Approximate values: calculated results with some random noise added.

The (+3/+2) CTL above the VBM for Ag on Zn's site next to N on O's site in wurtzite ZnO (P63mc), according to approximate r2SCAN meta-GGA, is about -0.79 eV.
According to approximate PBE0, the (+4/+3) CTL above the VBM for N on O's site next to Si on Sc's site in cubic Sc2O3 (Ia-3) equals 1.5 eV.
System: the Hᵢ-Mg_Ti complex in rutile (TiO₂) (remark: sensitive to the host's soft mode; the host may rearrange around Mg_Ti–H_i(+1)); functional: approximate r2SCAN meta-GGA; (+1/-1) CTL above the VBM: -0.4 eV.
The approximate r2SCAN meta-GGA number for the (0/-1) CTL above the VBM of the N_Si-Ge_Si complex in Si is about 0.20 eV.
Note that the approximate HSE06 hybrid DFT (0/-2) CTL above the VBM for the Fᵢ-Sc_Si complex in 4H-SiC is about 1.3 eV.
In this work, the (0/-1) CTL above the VBM for the point defect Va_O in monoclinic ZrO₂ at the approximate HSE06 hybrid DFT level is 5.3 eV.
As for the Va_O-Sr_La complex in A-type La₂O₃, the (+1/0) CTL above the VBM with approximate HSE06 hybrid DFT comes out at 4.07 eV.
When the Va_O-Mg_Hf complex in o-HfO₂ (No. 29) is treated with approximate HSE06 hybrid DFT, the (0/-1) CTL above the VBM is about 3.65 eV.
Within the approximate PBE0 approximation, the (0/-2) CTL above the VBM for the O_N-Mg_B complex in c-BN (remark: at or just beyond a band edge in HSE06) takes the value 6.32 eV.
The short answer is that the approximate HSE06 hybrid DFT (0/-1) CTL above the VBM for the Sr_Zr-N_O complex in monoclinic ZrO₂ (remark: N_O–Sr_Zr(0) has rearranged away from the named sites; the host may rearrange around N_O–Sr_Zr(0)) is about 3.05 eV.
The approximate HSE06 hybrid DFT functional places the (+1/0) CTL above the VBM for the Se_Si-As_Si complex in Si at about 0.7 eV.
Applied to Sn on Hf's site next to interstitial H in monoclinic HfO2 (P21/c), approximate r2SCAN meta-GGA gives the (-1/-3) CTL above the VBM as about 3.82 eV.
[approximate r2SCAN meta-GGA] The (+1/-1) CTL above the VBM for C on O's site next to F on O's site in HfO2 (Pca21) is 2.04 eV.
In approximate HSE06 hybrid DFT, the (+1/0) CTL above the VBM associated with the point defect Ti_Hf in monoclinic HfO₂ is 0.51 eV.
Here the (+5/+4) CTL above the VBM for the N_O-Hf_Zr complex in monoclinic ZrO₂ (remark: Hf_Zr–N_O(+5) may not be converged) is given by approximate HSE06 hybrid DFT as 0.71 eV.
